Learned estimates of DFT results:

BaMg3(As2O7)2 [P21/c] / ML-DFT-r2SCAN (remark: without LO-TO splitting) / top optical phonon: 936 cm⁻¹
AgZn2InTe4 [I-42m, tetragonal], indium-on-zinc antisite defect, at the allowed chemical potentials that minimize its formation energy / ML-r²SCAN+rVV10 with HSE06 band edges (remark: further charges may be stable) / formation energy with Fermi level in mid gap: 0.3 eV
crystalline CoAu on amorphous ZrO2 with 7 O/nm² between them / ML-DFT-r2SCAN (remark: a learned potential made the glass; this method failed a lab check) / effective work function: 5.7 eV
Cr dissolved in Ag at 400 K / ML-DFT-r2SCAN / free energy of segregation to grain boundaries: 0.0 eV
ClO3 [P-1, triclinic] / ML-r²SCAN+rVV10 / hole mass: 6 m_e
NbPt4Zn3 [P4/mmm, tetragonal] / ML-r²SCAN+rVV10 / estimated band gap: 0.0 eV
Mg2CdZn2S5 [Cm, monoclinic] / ML-DFT-HSE06 / estimated band gap: 3.4 eV
Cd3CuS4 [Pmn21] / ML-r²SCAN+rVV10 / energy of formation: -0.6 eV per atom
Ca12Zn5Au5N4 [Pmmn, orthorhombic] / ML-DFT-r2SCAN / energy of formation: -0.8 eV per atom
Tl(0001) on spinel-structured ZnGa2O4(001) / ML-r²SCAN+rVV10 (remark: this method failed a lab check) / work of separation: 0.7 J/m²
PmPd7H2 [Fm-3m, cubic] / ML-DFT-r2SCAN / shear modulus: 41 GPa
IrNi2Si2 [Cm], (110) surface / ML-DFT-r2SCAN / surface energy: 1.9 J/m²
Ir(110)/TiGa3(001) interface / ML-r²SCAN+rVV10 (remark: this method failed a lab check) / work of separation: 5.5 J/m²
Y2NiPd4 [Amm2, orthorhombic] / ML-DFT-r2SCAN / shear modulus: 42 GPa
La4TlS3 [Pm-3m] / ML-DFT-r2SCAN / resistivity at 300 K: 33 μΩ cm
BaAsSe3 [P21/c, monoclinic], oxygen atom occupying a selenium lattice site / ML-r²SCAN+rVV10 with HSE06 band edges (remark: further charges may be stable) / transition level above valence band (0/-1): 2.2 eV
amorphous As63Ta37 oxynitride with 35% N / an ML model of a learned potential / density: 5.5 g/cm³
TiN(001) on Li-ended γ-LiAlO2-structured LiAlO2(101) / ML-r²SCAN+rVV10 with HSE06 band edges / electron barrier: 1.3 eV
TiIr/InGaAs2(001) Schottky contact / ML-DFT-r2SCAN / interface energy: 0.7 J/m²
C12H13BrO4 [P-1, triclinic] / ML-r²SCAN+rVV10 / estimated band gap: 3.1 eV
Cu2Au [P-3m1, trigonal], (01-12) slab / ML-DFT-r2SCAN / work function: 4.8 eV
InAsSe3 [R-3, rhombohedral], hydrogen interstitial / ML-DD-RSH-CAM (remark: further charges may be stable) / transition level above valence band (0/-1): 1.3 eV
TiNi/c-BN(110) Schottky contact / ML-DFT-r2SCAN / interface energy: 2.7 J/m²
Zn8Zr7SiN16 [P1] / ML-DFT-PBEsol / shear modulus: 55 GPa